compound, space group, system, functional, remark, result
strontium copper nickel antimonide (Sr₂CuNiSb₄), #148, -, ML-r2SCAN+rVV10, -, shear modulus μ 24.4 GPa
"amorphous Al–Ti–Ca–O–N (30.5 at.% Al, 6.3 at.% Ti, 5 at.% Ca, 48.4 at.% O and 9.9 at.% N)", -, -, ML-r2SCAN with HSE06's shift, a learned potential made the glass; this method failed a lab check, estimated Tauc gap energy ET 4.06 eV
amorphous GaTeSe (atomic ratio Ga:Te:Se = 29:10:61), -, -, ML-HSE, a learned potential made the glass, estimated band gap excluding tail states 2.02 eV
La₅Pu₅Si₂S₁₀, #8, -, ML-r²SCAN, -, shear modulus μ 38.5 GPa
ruthenium aluminum silicide (Ru₃Al₂Si₃), #2, "Hᵢ defect, growth conditions most conducive to defect formation", ML-r2SCAN with HSE06 band edges, further charges may be stable, formation energy with the Fermi level at midgap 1.64 eV
amorphous Si50Sn28Ge22 oxide, -, -, ML-r2SCAN+rVV10, a learned potential made the glass, density ρ 3.63 g/cm3
Tb-Ir-Zn compound Tb₂Ir₂Zn, #15, (001) slab, ML-GGA-PBEsol, -, γ_surf 1.52 J/m²
KYCu₂AsS₅, #155, temperature: 300, ML-r²SCAN, -, "directionally averaged lattice thermal conductivity κl at 300 K for a monoisotopic composition (Peierls–Boltzmann equation, r2SCAN) 0.91 W m-1 K-1"
ML PdSe₂/NiTe₂ interface, -, -, ML-r2SCAN+rVV10, -, unrelaxed interfacial cleavage energy 0.32 J/m²
yttrium manganese telluride (Y₂Mn₂Te₅), #8, (010) slab, ML-r2SCAN+rVV10, -, γ_surf 0.68 J/m²
GaSb/In0.6875Al0.1875Ga0.125As on GaAs(110), -, -, ML-HSE06+SOC, this method failed a lab check, CBM of In₀.₆₈₇₅Al₀.₁₈₇₅Ga₀.₁₂₅As relative to GaSb -0.19 eV
rubidium calcium iodide (RbCaI₃), #62, calculated at 300 K, ML-r2SCAN+rVV10, -, lattice contribution to thermal conductivity in the isotopically pure limit 0.41 W m-1 K-1